# Machine-learning estimates for real and hypothetical materials

We ran ML-r²SCAN+rVV10 on silver-tellurium-selenium glass (40 at.% Ag, 45 at.% Te and 15 at.% Se) (remark: a learned potential made the glass) and found that its ΔE_f is 0.01 eV/atom.
When Si₂₉.₄B₂Y₁.₇Al₁O₆₅.₉ glass is calculated with ML-r²SCAN+rVV10 (remark: a learned potential made the glass), the ΔE_f is -2.99 eV/atom.